# Surrogate-model predictions for real and hypothetical materials (not calculations)

We ran ML-r2SCAN on RaBaTi2Ge3O12 (P213) and found that its estimated direct band gap is 3.59 eV.

When ordered Rb1.5K0.5CuSb (Pm) is calculated with ML-r2SCAN+rVV10, the estimated direct band gap is 1.43 eV.

When LiGe2O4 (C2/m) is calculated with ML-r2SCAN+U, the estimated direct band gap is 3.32 eV.

We ran ML-HSE06+D3 on HfGeSe3 (Pnma) and found that its estimated direct band gap is 1.40 eV.

When RhP2O6 (C2/m) is calculated with ML-HSE06, the estimated direct band gap is 3.14 eV.

When H42C32SeO5 (P-1) is calculated with ML-HSE06, the estimated direct band gap is 4.20 eV.

We ran ML-HSE06 on Zr2(AsO4)2(SO4) (P21/c) and found that its estimated direct band gap is 6.30 eV.

When SrNdGdMoO6 (P-42c) is calculated with ML-r2SCAN+U (remark: 4f levels left out), the estimated direct band gap is 1.36 eV.

We ran ML-r2SCAN on Dy2Se4SO14 (P-1) (remark: 4f levels left out) and found that its estimated direct band gap is 4.76 eV.

We ran ML-HSE06 on NdSeI (Pmmn) (remark: 4f levels left out) and found that its estimated direct band gap is 3.22 eV.

When CsKGeSeS2 (C2/m) is calculated with ML-HSE06, the estimated direct band gap is 3.09 eV.

We ran ML-r2SCAN+U+rVV10 on Tl5CrCl8 (Cmmm) and found that its estimated direct band gap is 1.90 eV.

When UISe4 (C2/m) is calculated with ML-HSE06, the estimated direct band gap is 1.46 eV.

When Ga2NAs (Pmn21) is calculated with ML-HSE06, the estimated direct band gap is 1.10 eV.

When C22H12F8Rb6NiO2 (P-1) is calculated with ML-HSE06, the estimated direct band gap is 3.44 eV.

When Sr3NiSb2 (Pnma) is calculated with ML-r2SCANh, the estimated direct band gap is 0.86 eV.